Estimated by a model fitted to DFT

Formula & Space group & Case & Functional & Remark & Transition level ε(2+/0) measured from the VBM [eV] \\
\hline
theta-Al2O3 & C2/m & interstitial Al next to interstitial Li & ML-HSE & shallow levels aren't counted & 5.58 \\